compound  space group  system  theory  remark  result
LaYFe10Ru2  Amm2  -  ML-r²SCAN  -  elastic constant (C11) 195 GPa
Zr2NiPdAu2Sn2  P-4m2  -  ML-r²SCAN  -  wavelength (dip in reflectance) 537 nm
SrTi(VO4)2  P-3  -  ML-r2SCAN with spin–orbit coupling  -  valence spin splitting coefficient α 0.000 eV Å
Br2Fe3Cl8  R-3  -  ML-r2SCAN+U  -  distance to the next conduction band of its spin 0.0 eV
BaSrLiNdMn3S7  P21/m  -  ML-r2SCAN shifted to the HSE06 gap  -  onset of direct absorption at 10 per μm 3.6 eV
Cs2BaAs4O12  R-3  -  ML-HSE  -  estimated least direct gap 5.4 eV
Pb3ZrTi2O9  Pmm2  -  ML-r²SCAN  -  largest longitudinal g 184 mV m/N
C9H7FN2S2  P2_1  -  ML-r2SCAN+rVV10  -  distance to the next valence band 0.00 eV
Th4Sc3Ga3Ir24Rh3  P2_1/m  -  ML-r²SCAN  -  volume 16 Å³ per atom
HfTaInB  P6_3mc  -  ML-r²SCAN  -  mean interband ε2 from 800 to 2500 nm 23
K3BAs2  C2/c  -  ML-r²SCAN  -  cohesive energy 3.0 eV/atom
HfGe2Pd2S2O15  Cc  -  ML-HSE  -  estimated band gap with spin-orbit coupling 2.8 eV
CsSrLaH6  P3  -  ML-r²SCAN  -  hole density of states mass 5 m_e
IrGaPd  Cmcm  -  ML-r²SCAN  -  magnetisation 0.02 T
C9H10BrIO  P-1  -  ML-r2SCAN with spin–orbit coupling  -  valence spin splitting coefficient α 0.000 eV Å
Ba3AgAl2  C2/m  -  ML-r²SCAN  -  interband ε2 (3 eV) 7.2
ZnSeF6  R-3  -  ML-PBEsol+U  -  ionic permittivity 9
Mn7Zn2GaRu21  C2/m  -  ML-r²SCAN  -  sunlight absorbed by an opaque piece 30 %
Sr5Sm8Zn4O21  I4/m  -  ML-r²SCAN  -  total infrared intensity 26469 km/mol
Hf3NiPd2Zn3  P-62m  -  ML-r²SCAN  -  rms Fermi velocity 3.5 ×10⁵ m/s
Y2Ir3Si  R-3m  -  ML-r²SCAN  -  mean sound speed 2.7 km/s
Pm-3m YbHg(110) on P213 ZrOS(100)  -  -  ML-r2SCAN+rVV10 with HSE06 band edges  this method failed a lab check  hole barrier 2.9 eV
YPdAgSn2  I-4m2  -  ML-r²SCAN  -  plasmonic quality −ε1/ε2 at 633 nm 0.1
MgB5O7F3  Cmc2_1  at 300 kelvin  ML-r²SCAN  -  four phonon percent of heat carrying phonons scattering 21